Surrogate-model predictions

Crystal	Symmetry	Case	Functional	Remark	Result
alpha-Al$_2$O$_3$	R$\bar{3}$c, No. 167	calcium-tellurium pair ($\mathrm{Ca_{Al}}$–$\mathrm{Te_{O}}$)	surrogate hybrid DFT (HSE06)	shallow levels aren't counted	(5+/4+) level relative to the valence band maximum 0.26 eV
diamond cubic Si	Fd-3m	Au on Si's site next to Sn on Si's site	ML-estimated hybrid DFT (HSE06)	-	pairing energy ($\mathrm{Au_{Si}}$′ + $\mathrm{Sn_{Si}}^{×}$ → ($\mathrm{Au_{Si}}$-$\mathrm{Sn_{Si}}$)′, isolated defects minus complex) 0.23 eV
rutile O$_2$Sn	-	arsenic-titanium pair ($\mathrm{As_{Sn}}$–$\mathrm{Ti_{Sn}}$)	estimated hybrid DFT (HSE06)	-	pairing energy ($\mathrm{As_{Sn}}^{•}$ + $\mathrm{Ti_{Sn}}^{•}$ → ($\mathrm{As_{Sn}}$-$\mathrm{Ti_{Sn}}$)$^{••}$, isolated defects minus complex) 0.02 eV
zircon-type O$_4$SiZr	-	magnesium-vacancy pair ($\mathrm{Mg_{Si}}$–$\mathrm{Va_{O}}$)	ML-predicted hybrid DFT (HSE06)	-	pairing energy (E$_F$ = E$_v$ + E$_g$/2, isolated defects minus complex) 2.74 eV
CuAu-I ordered In$_{0.5}$Ga$_{0.5}$As	-	vacancy-lithium pair ($\mathrm{Va_{As}}$–$\mathrm{Li_{i}}$), atomically ordered alloy	ML-estimated hybrid DFT (HSE06)	shallow levels aren't counted	(2+/0) level relative to the valence band maximum 0.45 eV
ceria (CeO$_2$)	-	hafnium-niobium pair ($\mathrm{Hf_{Ce}}$–$\mathrm{Nb_{Ce}}$)	estimated hybrid DFT (HSE06)	-	pairing energy (neutral pair from neutral constituents, isolated defects minus complex) 0.22 eV
monoclinic HfO$_2$	-	$\mathrm{Al_{i}}$ diffusion, 1+ charge state	ML-estimated hybrid DFT (HSE06)	-	migration barrier 2.63 eV
AsGa	-	silicon-tellurium pair ($\mathrm{Si_{Ga}}$–$\mathrm{Te_{As}}$)	estimated hybrid DFT (HSE06)	shallow levels aren't counted	(2+/0) level relative to the valence band maximum 1.22 eV
4H-SiC	P63mc	Ag on Si's site next to interstitial Fe	ML-estimated hybrid DFT (HSE06)	-	pairing energy (neutral pair from neutral constituents, isolated defects minus complex) 3.05 eV
anatase (O$_2$Ti)	-	gallium-potassium pair ($\mathrm{Ga_{Ti}}$–$\mathrm{K_{i}}$)	ML-predicted hybrid DFT (HSE06)	shallow levels aren't counted	(+/0) level relative to the valence band maximum 0.66 eV
Ga2O3	C2/m	As migration by the interstitial mechanism, β-phase, charge +1	estimated DFT (r2SCAN)	-	migration barrier 0.61 eV
wurtzite GaN	P63mc	P on N's site next to Te on N's site	ML-estimated hybrid DFT (HSE06)	-	pairing energy (p-type limit, E$_F$ = E$_v$, isolated defects minus complex) 0.67 eV
2H-MoS$_2$	-	beryllium-oxygen pair ($\mathrm{Be_{Mo}}$–$\mathrm{O_{S}}$)	ML-predicted hybrid DFT (HSE06)	shallow levels aren't counted	(-/2-) level's depth below the conduction band minimum 0.83 eV
MgO	-	carbon-nitrogen pair ($\mathrm{C_{Mg}}$–$\mathrm{N_{O}}$)	ML-hybrid DFT (HSE06)	-	pairing energy (neutral pair from neutral constituents, isolated defects minus complex) 4.33 eV
InP	-	interstitial vanadium diffusion, neutral charge state	estimated DFT (r2SCAN)	-	migration barrier 1.08 eV
ordered Hf$_{0.5}$Zr$_{0.5}$O$_2$	Pc, No. 7	lithium-oxygen pair ($\mathrm{Li_{i}}$–$\mathrm{O_{i}}$), atomically ordered alloy	surrogate hybrid DFT (HSE06)	shallow levels aren't counted	(-/3-) level relative to the valence band maximum 5.41 eV
CdTe	-	$\mathrm{Sc_{i}}$ diffusion, 1+ charge state	surrogate DFT (r2SCAN)	-	migration barrier 0.78 eV
BAs	F-43m	Hf migration by the interstitial mechanism, zinc-blende, charge +3	ML-estimated DFT (r2SCAN)	-	migration barrier 2.44 eV
GaSb	-	molybdenum-vacancy pair ($\mathrm{Mo_{Ga}}$–$\mathrm{Va_{Ga}}$)	estimated hybrid DFT (HSE06)	-	pairing energy (neutral pair from neutral constituents, isolated defects minus complex) 0.79 eV
tungstenite (S$_2$W)	P6$_3$/mmc, No. 194	tin-zinc pair ($\mathrm{Sn_{W}}$–$\mathrm{Zn_{W}}$)	ML-predicted hybrid DFT (HSE06)	-	pairing energy ($\mathrm{Sn_{W}}^{×}$ + $\mathrm{Zn_{W}}^{×}$ → ($\mathrm{Sn_{W}}$-$\mathrm{Zn_{W}}$)$^{×}$, isolated defects minus complex) 0.38 eV
α-quartz GeO$_2$	-	gallium-hafnium pair ($\mathrm{Ga_{O}}$–$\mathrm{Hf_{Ge}}$)	estimated hybrid DFT (HSE06)	-	pairing energy (Fermi level at the host's own trapped hole's level, isolated defects minus complex) 0.93 eV
cubic SZn	-	hafnium-magnesium pair ($\mathrm{Hf_{Zn}}$–$\mathrm{Mg_{Zn}}$)	surrogate hybrid DFT (HSE06)	-	pairing energy (n-type limit, E$_F$ = E$_c$, isolated defects minus complex) 0.12 eV
fluorite-type CaF$_2$	-	$\mathrm{As_{i}}$ diffusion, 1+ charge state	ML-predicted hybrid DFT (HSE06)	-	migration barrier 1.19 eV
Ge	-	tellurium-nickel pair ($\mathrm{Te_{Ge}}$–$\mathrm{Ni_{i}}$)	ML-estimated hybrid DFT (HSE06)	-	pairing energy ($\mathrm{Te_{Ge}}^{••}$ + $\mathrm{Ni_{i}}^{×}$ → ($\mathrm{Te_{Ge}}$-$\mathrm{Ni_{i}}$)$^{••}$, isolated defects minus complex) -0.08 eV